Estimated by a model fitted to DFT

formula & method & remark & work of separation [J m-2] \\
\hline
interface between Au(111) and W2B(101) (CuAl2 structure) & ML-estimated r2SCAN+rVV10 & this method has passed no lab check, and failed one on pairs that react & 3.27 \\
orthorhombic TiSi(001)/zircon-type CaCrO4(100) interface & ML-estimated r2SCAN+rVV10 & this method failed a lab check: work of separation & 1.58 \\
cubic Pd3Sn(100)/cubic LaRh2(111) interface & ML-estimated r2SCAN+rVV10 & - & 3.15 \\
cubic V3Ge(100)/cubic NdSe(100) interface & ML-estimated r2SCAN+rVV10 & - & 1.98 \\
interface between TiN(001) and TiAl-terminated Ti3AlN(111) (antiperovskite structure) & ML-estimated r2SCAN+rVV10 & this method has passed no lab check, and failed one on pairs that react & 2.71 \\
tetragonal CoSn2(100)/cubic Rb2Se(111) interface & ML-estimated r2SCAN+rVV10 & this method failed a lab check: work of separation & 0.47 \\
interface between Au(001) and SiC(11−20) (4H structure) & ML-estimated r2SCAN+rVV10 & this method failed its lab check & 2.33 \\
hexagonal WB2(0001)/cubic ZrO2(110) interface & ML-estimated r2SCAN+rVV10 & this method failed a lab check: work of separation & 2.24 \\
orthorhombic NiSi(111)/α-Ga(001) interface & ML-estimated r2SCAN+rVV10 & - & 2.48 \\
cubic LaZn(110)/tetragonal Pd4Se(100) interface & ML-estimated r2SCAN+rVV10 & - & 3.88 \\
interface between Mo(110) and BaSO4(100) (baryte structure) & ML-estimated r2SCAN+rVV10 & this method failed a lab check: a work of adhesion's change between two substrates & 0.82 \\
cubic YB12(110)/monoclinic Bi2O3(010) interface & ML-estimated r2SCAN+rVV10 & this method failed a lab check: work of separation & 1.32 \\
face-centered cubic Rh(111)/hexagonal NiAs(10-10) interface & ML-estimated r2SCAN+rVV10 & - & 3.13 \\
Im-3m W(110) on Pm-3m TmTl(111) & ML-estimated r2SCAN+rVV10 & - & 2.97 \\
cubic Laves phase MgCu2(111)/hexagonal Co(0001) interface & ML-estimated r2SCAN+rVV10 & - & 3.54 \\
interface between V(110) and Li3PO4(010) (lithiophosphate structure) & ML-estimated r2SCAN+rVV10 & this method failed a lab check: a work of adhesion's change between two substrates & 0.97 \\